According to ML-r2SCAN, tetragonal Zr2Si4Ru9W3 (P4/mmm) has an ε_1 at 633 nm of 15.3. At the ML-r2SCAN level, tetragonal Ru4CoIrSi2 (P-4m2) shows an ε_1 at 633 nm of 1.8. At the ML-r2SCAN level, Y6Hg2S3 (Imma) shows an ε_1 at 633 nm of -0.6. According to ML-r²SCAN+rVV10, GeBTe3 (R-3m) has an ε_1 at 633 nm of 8.7. At the ML-r2SCAN level, orthorhombic BaLa3Au4 (Amm2) shows an ε_1 at 633 nm of -7.5. According to ML-r2SCAN, tetragonal PdPt9Sn2 (P4/mmm) has an ε_1 at 633 nm of -6.5. According to ML-r2SCAN, tetragonal Y2CoNi (P4/mmm) has an ε_1 at 633 nm of 1.1. At the ML-r2SCAN level, tetragonal Nb4SiNi (I422) shows an ε_1 at 633 nm of 0.9. According to ML-r2SCAN, cubic FePtRhSn (F-43m) has an ε_1 at 633 nm of 3.4. According to ML-r2SCAN, monoclinic La8Si4PdAu3 (P2_1/m) has an ε_1 at 633 nm of 1.5. At the ML-r2SCAN level, orthorhombic ScMgRe4 (Pbam) shows an ε_1 at 633 nm of 1.9. According to ML-r2SCAN, HoAg2In (Fm-3m) has an ε_1 at 633 nm of -0.9. According to ML-r²SCAN+rVV10, orthorhombic Sc2PtSb (Amm2) has an ε_1 at 633 nm of 9.6. At the ML-r2SCAN level, hexagonal Hf4CaAl5Sn (P-6m2) shows an ε_1 at 633 nm of 3.6. According to ML-r2SCAN, hexagonal P2Ti (P6/mmm) has an ε_1 at 633 nm of 12.0. According to ML-r2SCAN, SrCu9Sn4 (I4/mcm) has an ε_1 at 633 nm of -8.9. At the ML-r2SCAN level, tetragonal Ba3V3Ni2P6Pd (I-4m2) shows an ε_1 at 633 nm of 5.5. At the ML-r2SCAN level, Ta6RhPd5 (Immm) shows an ε_1 at 633 nm of -11.2. At the ML-r2SCAN level, NbRh2Pt (P4/mmm) shows an ε_1 at 633 nm of 13.3. At the ML-r2SCAN level, Ni4Ga5Ag (P4/mmm) shows an ε_1 at 633 nm of -1.8. According to ML-r2SCAN, orthorhombic Sr6Zn2GaCu6 (Immm) has an ε_1 at 633 nm of -8.9. According to ML-r2SCAN, Ga2Si4Ag12Pd9Au6 (P1) has an ε_1 at 633 nm of -8.9. According to ML-r2SCAN, orthorhombic YRhCu2Zn (Imm2) has an ε_1 at 633 nm of -5.6. At the ML-r2SCAN level, DyBe13 (Fm-3c) shows an ε_1 at 633 nm of 3.9.